# Properties predicted by machine learning for materials that may not exist

Formula; Theory; Remark; n-type Schottky barrier [eV]
lithium on an AlGaN2(0001) substrate; ML-r2SCAN with HSE06 band edges; this method failed a lab check; 0.71